Estimates, from a fitted model

Columns: ML-estimated enthalpy of formation [eV per atom]; ML-estimated atomic volume [Å³]; ML-estimated highest optical phonon frequency [cm⁻¹]; ML-estimated Vickers hardness [GPa]; ML-estimated shear modulus [GPa]
BBrF2, -2.2, 20.1, 1214, 1.56, 3.76
hafnium phosphide (Hf3P4), -1.2, 17.40, 390, 8.8, 74
Nd3SiIO6, -3.4, 16.39, 930, 5.8, 46.3
Ta2H15N6Br7, -0.66, 14.66, 2858, 1.01, 8.4
GeBMo, -0.32, 12.13, 583, 12.4, 149
gadolinium zinc oxide (Gd2Zn3O6), -2.7, 13.21, 627, 6.4, 53
SrBr2O6, -0.8, 16.37, 827, 1.94, 16.2
tin cobalt oxide (Sn0.87Co0.13O2), -1.9, 11.55, 800, 11.1, 93